Output of a DFT surrogate for materials that may not exist:

Compound, Symmetry, Method, Remark, Result
AlMn2O4, #15, ML-DFT-r2SCAN, -, mean linear thermal expansion at 300 K 6.2 ppm/K
Im-3m Mo(110) on I41/amd BaCu2O2(001), -, ML-r2SCAN+rVV10 with HSE06 band edges, this method failed a lab check, electron barrier 0.79 eV